Machine-learning estimates, not calculations

| crystal | functional | remark | result |
|---|---|---|---|
| LaCd(100) [Pm-3m] deposited on TiIr₃(111) [Pm-3m] | ML-r2SCAN+rVV10 | - | interface separation energy 3.5 J/m2 |
| TaAs₂(20-1) [C2/m] deposited on PaN(100) [Fm-3m] | ML-r2SCAN+rVV10 | - | interface separation energy 2.6 J/m2 |
| Ce(001) on zabuyelite-type Li₂CO₃(001) | ML-r2SCAN+rVV10 | this method failed a lab check: a work of adhesion's change between two substrates | work of interfacial separation per unit area 0.5 J/m2 |